Values estimated by a neural network for materials that may not exist (not calculations)

| Compound | Method | Remark | Gate electrode EWF [eV] |
|---|---|---|---|
| amorphous Al2O3 covered by AlAg | ML-r²SCAN | a learned potential made the glass; this method failed a lab check | 3.8 |
| crystalline W3ZrN4 on amorphous ZrO2 | ML-r²SCAN | a learned potential made the glass; this method failed a lab check | 4.2 |
| amorphous ZrO2 covered by crystalline FeTi, with 4.5 interfacial O atoms per nm² | ML-r²SCAN | a learned potential made the glass; this method failed a lab check | 3.7 |
| V3Ir on amorphous Al2O3 | ML-r²SCAN | a learned potential made the glass; this method failed a lab check | 4.1 |
| amorphous ZrO2 covered by largely disordered Tl3Ir | ML-r²SCAN | a learned potential made the glass; this method failed a lab check | 3.9 |
| amorphous HfSiO4 covered by crystalline HfNbN2, with 7 interfacial O atoms per nm² | ML-r²SCAN | a learned potential made the glass; this method failed a lab check | 5.1 |
| crystalline Al3Hf on amorphous Al2O3 | ML-r²SCAN | a learned potential made the glass; this method failed a lab check | 3.7 |
| amorphous HfSiO4 covered by Co3Zr | ML-r²SCAN | a learned potential made the glass; this method failed a lab check | 4.1 |
| crystalline Hf3Ta on amorphous ZrO2 | ML-r²SCAN | a learned potential made the glass; this method failed a lab check | 3.6 |
| crystalline Al3NbC4 on amorphous ZrO2 with 7 O/nm² between them | ML-r²SCAN | a learned potential made the glass; this method failed a lab check | 4.0 |
| Au3Y on amorphous SiO2 | ML-r²SCAN | a learned potential made the glass; this method failed a lab check | 3.9 |
| Hf3Al on amorphous ZrO2 | ML-r²SCAN | a learned potential made the glass; this method failed a lab check | 3.7 |
| amorphous HfO2 covered by Au3V | ML-r²SCAN | a learned potential made the glass; this method failed a lab check | 4.4 |
| Sr3Ca on amorphous HfO2 | ML-r²SCAN | a learned potential made the glass; this method failed a lab check | 3.2 |
| amorphous Al2O3 covered by Cd3Ni | ML-r²SCAN | a learned potential made the glass; this method failed a lab check | 3.8 |
| amorphous SiO2 covered by Ru3Os | ML-r²SCAN | a learned potential made the glass; this method failed a lab check | 4.4 |
| amorphous ZrO2 covered by largely disordered NiTa | ML-r²SCAN | a learned potential made the glass; this method failed a lab check | 3.8 |
| NiPd on amorphous HfSiO4 | ML-r²SCAN | a learned potential made the glass; this method failed a lab check | 4.9 |
| amorphous ZrO2 covered by largely disordered Au3Ca, with 2 interfacial O atoms per nm² | ML-r²SCAN | a learned potential made the glass; this method failed a lab check | 4.5 |
| Zn3Mo on amorphous ZrO2 with 7 O/nm² between them | ML-r²SCAN | a learned potential made the glass; this method failed a lab check | 4.6 |
| crystalline Ru3Rh on amorphous Al2O3 | ML-r²SCAN | a learned potential made the glass; this method failed a lab check | 4.9 |
| largely disordered Pb3Ru on amorphous Al2O3 | ML-r²SCAN | a learned potential made the glass; this method failed a lab check | 4.0 |
| amorphous ZrO2 covered by largely disordered PbCo, with 7 interfacial O atoms per nm² | ML-r²SCAN | a learned potential made the glass; this method failed a lab check | 4.8 |
| amorphous HfSiO4 covered by Cd3Pb, with 7 interfacial O atoms per nm² | ML-r²SCAN | a learned potential made the glass; this method failed a lab check | 5.0 |